formula	symmetry	case	method	remark	result
Ag₂Fe₂Ru₂O₉	Pbcn	(121) surface plane	ML-DFT-r2SCAN	-	E_surf 1.0 J m⁻²
film of largely disordered Pb₃Al on ZrO₂	-	-	ML-DFT-r2SCAN	a learned potential made the glass	work of adhesion Wad for rigid separation 0.9 J m⁻²